Formula; Space group; Method; Absorption cross section per unit volume of a small sphere in water from 400 to 700 nm [μm²/μm³]
MnBe2V3Cr3Ge3; F-43m, No. 216; ML-r2SCAN; 8.61